Approximate values from a learned model for possibly hypothetical materials (not calculations)

Formula  Theory  Remark  Tensile modulus [GPa]
Te43Sn34Se23 glass  ML-r²SCAN+rVV10  a learned potential made the glass  23.0